ML-r2SCAN0 gives ordered Na0.125Li1.875O (F-43m) an ion-clamped dielectric constant of 2.60.

ML-HSE06 gives GeNbSbO5 (P21/c) an ion-clamped dielectric constant of 5.02.